Estimated by a model fitted to DFT

With surrogate HSE06, we obtain for the 1NN complex of a single Cr interstitial with Pd on the C sublattice in 4H-SiC a stabilization energy of the pair in Pd_C(+1) + Cr_i(+1) → Pd_C–Cr_i(+2) of 1.16 eV.

With surrogate HSE06, we obtain for C in place of one O atom paired with a Co interstitial in monoclinic ZrO2 a pair binding energy at total charge +5 of -0.14 eV.

Calculations on Sn substituting for Al beside B replacing an Al atom in θ-Al2O3 with surrogate HSE06 (remark: shallow levels aren't counted) yield a position of the +2/+1 level above the VBM of 0.03 eV.

Calculations on a nearest-neighbor pair of an extra, interstitial Cu atom and Si at a Ge site in α-quartz GeO2 [P3121] with estimated HSE06 yield a binding energy at E_F = the conduction band's bottom of 0.36 eV.

With estimated HSE06, we obtain for the Cr-on-Ge substitution and the Sn-on-Ge substitution on neighbouring sites in SiGe, ordered as zinc blende (the real alloy is random) a binding energy (positive if they attract) (Cr_Ge(+2) + Sn_Ge(0) → Cr_Ge–Sn_Ge(+2)) of 0.02 eV.

With ML-estimated HSE06, we obtain for Be in place of one In atom paired with Nb replacing an In atom in bixbyite In2O3 a neutral complex dissociation energy of 2.49 eV.

Calculations on a boron atom occupying a magnesium site next to an extra, interstitial cobalt atom in rock-salt MgO with ML-predicted HSE06 (remark: shallow levels aren't counted) yield a +2/+1 thermodynamic level (from VBM) of 4.55 eV.

Calculations on the nearest-neighbour configuration of Ca on the Hf sublattice and one K atom in an interstitial position in baddeleyite-type HfO2 with ML-estimated HSE06 yield a binding energy in the neutral charge state of 4.6 eV.

Calculations on a F_i interstitial next to an extra, interstitial Fe atom in wurtzite BeO with ML-predicted HSE06 yield a binding energy of the pair in charge state +2 of 1.97 eV.

With ML-predicted HSE06, we obtain for Li on Si's site next to Zr on Si's site in α-quartz SiO2 (remark: shallow levels aren't counted) a ε(+1/0) above the valence band maximum of 1.57 eV.

With estimated HSE06, we obtain for a complex of a single Al atom replacing Si and Ba on the Si sublattice at nearest-neighbour separation in beta-Si3N4 a binding energy (positive if they attract) (Al_Si(-1) + Ba_Si(+1) → Al_Si–Ba_Si(0)) of 0.91 eV.

Calculations on Na at a site normally held by La as a nearest neighbour of substitutional S on the O site in hexagonal La2O3 [P-3m1] with ML-HSE06 yield a binding energy for Na_La(-2) + S_O(+2) → Na_La–S_O(0) of 1.38 eV.

Calculations on the first-neighbour pair formed by S on the N sublattice and Re occupying one Ga site in wurtzite GaN [P63mc] with ML-predicted HSE06 (remark: shallow levels aren't counted) yield a ε(+1/0) − E_V of 2.33 eV.

Calculations on a complex of the Al_Ga substitutional defect and K at an interstitial site at nearest-neighbour separation in zinc-blende GaAs with estimated HSE06 yield a charge-neutral pair binding energy of 0.02 eV.

Calculations on substitutional N on the P sublattice paired with substitutional W on the Ga sublattice in zinc-blende GaP with estimated HSE06 (remark: shallow levels aren't counted) yield a E(+2/+1) − E_VBM of 0.29 eV.

With ML-predicted HSE06, we obtain for the Mg_B-Mn_B complex in hexagonal BN (remark: shallow levels aren't counted) a +2/+1 level relative to the VBM of 0.39 eV.